Estimates, from a fitted model

Each compound, then its ML-estimated energy gap [eV]
Sr₃Sn(SbSe₄)₂ | 0.92
OsAs0.9P0.1S | 1.30
NaSr2Cd2N3 | 1.14
CsPb₂Cl₃.₁Br₁.₉ | 4.11
Cs₀.₉Rb₀.₁HgBr₃ (#62) | 3.01
Zn3Ge(SbSe4)2 | 1.51
NaMnO₄ | 2.01
ZnNa₂GeTe₄ | 1.06
TeI₂ | 1.48
Mn₃I₇ (#64) | 3.80
SrHgSiSe₄ | 2.59
GdTl₂In₂S₇ | 1.75
Pb₀.₇₆Cd₀.₂₄I₂ | 2.55
Rb₀.₄K₀.₆Zn₄SbO₇ | 3.07
HoAg₂HgBr₇ | 2.55
ZnBiClO2 | 3.17
K₁.₆Na₀.₄Cr₂O₇ | 2.27
La₀.₁₉Tl₀.₈₁CuS₂ | 1.22
CdCu₂GeSe₃.₈₄S₀.₁₆ | 1.28
Zn0.49Cd0.51O | 2.74
PbZr0.78Ti0.22O3 | 3.69
CoO₂(SN)₂ | 2.76
CaTiTe₀.₄Se₀.₆O₆ | 3.40
Ag₂CuO₂ | 1.03
EuErCuSe₃ | 1.78
GaSb₀.₈₇As₀.₁₃ (#216) | 0.63
O₀.₂₄S₁.₇₆W | 1.97
As1.8P0.2S3 | 2.49
C₂Ba₂O₅ | 4.80
RbCuPS₃ | 2.56
CuClSeTe | 1.21
Mg₀.₄₂Ni₀.₅₈O | 4.15